# Properties predicted by machine learning for known or invented materials

ML-r2SCAN run on ordered GaSb₀.₅As₀.₅ (112) (P4̄m2, no. 115) finished: ionization potential = 4.9 eV